# Surrogate-model predictions for possibly hypothetical materials

Ba2ZnBi2 (P4/mbm, tetragonal) / ML-r2SCAN+rVV10 / interband ε2 (2 eV) 13.6